Mg2AsN3 in Cmc21, interstitial S
functional: an ML model of the study of a defect (r2SCAN, against HSE06's band edges)
remark: further charges may be stable
defect formation enthalpy at mid-gap EF under the growth conditions most favourable to the defect: 5.7 eV